# Neural-network predictions for real and hypothetical materials (not first-principles results)

formula, method, remark, φBp [eV]
B3 BeTe(110) with a face-centered cubic Pb(111) overlayer, ML-r2SCAN+rVV10 with HSE06 band edges, this method failed a lab check, 1.09